Estimates for ideal, clean interfaces

When a P2₁/m HfTe₃(001)/P4₂/mnm CoF₂(100) stack is calculated with estimated r²SCAN+rVV10 (remark: this method failed a lab check: work of separation), the interfacial work of separation is 0.28 J/m^2.
We ran estimated r²SCAN+rVV10 on a Pm3̄m PrCd(111)/Pbcn FeAl₃Si₂(110) stack and found that its interfacial work of separation is 2.41 J/m^2.
When a P6/mmm NbAu₂(101̄0)/P6₃mc PbI₂(0001) stack is calculated with estimated r²SCAN+rVV10 (remark: this method failed a lab check: work of separation), the interfacial work of separation is 1 J/m^2.
When an I4₁/amd YSi₂(101)/I4/mmm NbPd₃(001) stack is calculated with estimated r²SCAN+rVV10, the interfacial work of separation is 3.75 J/m^2.
We ran estimated r²SCAN+rVV10 on an I4/mmm NbPd₃(101)/Im3̄m Cs(100) stack and found that its interfacial work of separation is 1.39 J/m^2.
When I4/mmm TiGa3(101) on Pbcn Mo2C(111) is calculated with estimated r²SCAN+rVV10, the interfacial work of separation is 4.01 J/m^2.
We ran estimated r²SCAN+rVV10 on F-43m GaAs(110) on Cmcm BaPdS2(010) and found that its interfacial work of separation is 0.47 J/m^2.
When a P4/mmm CoPt(001)/Cmcm InPO₄(011) stack is calculated with estimated r²SCAN+rVV10 (remark: this method failed a lab check: work of separation), the interfacial work of separation is 1.75 J/m^2.
When a Pm3̄n Cr₃Si(100)/I4/mmm TaNi₂(001) stack is calculated with estimated r²SCAN+rVV10, the interfacial work of separation is 5.14 J/m^2.
We ran estimated r²SCAN+rVV10 on an I4/mcm V₅Si₃(110)/P6₂22 NbSi₂(101̄0) stack and found that its interfacial work of separation is 4.24 J/m^2.
When P-3m1 Ni2In3(10-10) on Pnma BaCu2Se2(100) is calculated with estimated r²SCAN+rVV10 (remark: this method failed a lab check: work of separation), the interfacial work of separation is 2.01 J/m^2.
When a C2/m Ni₃Sn₄(201̄)/Pm3̄m K₃OI(100) stack is calculated with estimated r²SCAN+rVV10 (remark: this method failed a lab check: work of separation), the interfacial work of separation is 1.33 J/m^2.
When a Cmcm Pd₃S(001)/P3̄m1 Sb₂Te(0001) stack is calculated with estimated r²SCAN+rVV10, the interfacial work of separation is 1.64 J/m^2.
We ran estimated r²SCAN+rVV10 on Cmcm TiSi2(010) on R3m InSe(0001) (remark: this method failed a lab check: work of separation) and found that its interfacial work of separation is 1.05 J/m^2.
When an I4₁/amd TbAsO₄(100)/I4̄2m Zr₃GeO₈(103) stack is calculated with estimated r²SCAN+rVV10, the interfacial work of separation is 1.25 J/m^2.
We ran estimated r²SCAN+rVV10 on Cmc21 Mg2PN3(100) on Pmn21 Te2SO7(110) and found that its interfacial work of separation is 1.33 J/m^2.
We ran estimated r²SCAN+rVV10 on a Cmce Ga(100)/P4₂/n Ag₄SiO₄(101) stack (remark: this method failed a lab check: work of separation) and found that its interfacial work of separation is 1.61 J/m^2.
We ran estimated r²SCAN+rVV10 on an Imma BaAg₂(112)/Immm V₃B₄(001) stack and found that its interfacial work of separation is 2.23 J/m^2.
When Pm-3m SrHg(111) on P63/mmc Hf(10-11) is calculated with estimated r²SCAN+rVV10, the interfacial work of separation is 2.07 J/m^2.
We ran estimated r²SCAN+rVV10 on P21/m TaSe3(10-1) on Cmc21 WP2(010) and found that its interfacial work of separation is 0.26 J/m^2.
We ran estimated r²SCAN+rVV10 on Pnma CoB(210) on R-3m LiPb(10-11) and found that its interfacial work of separation is 1.98 J/m^2.
We ran estimated r²SCAN+rVV10 on a P6/mmm LaZn₅(112̄1)/I4/mmm La₂O₂Te(101) stack (remark: this method failed a lab check: work of separation) and found that its interfacial work of separation is 1.08 J/m^2.
We ran estimated r²SCAN+rVV10 on Al3Sc(111) on CdF2(111) (fluorite structure) (remark: this method failed a lab check: a work of adhesion's change between two substrates) and found that its interfacial work of separation is 1.34 J/m^2.
When a P6/mmm NdGa₂(101̄1)/I4₁/amd TbPO₄(110) stack is calculated with estimated r²SCAN+rVV10 (remark: this method failed a lab check: work of separation), the interfacial work of separation is 1.02 J/m^2.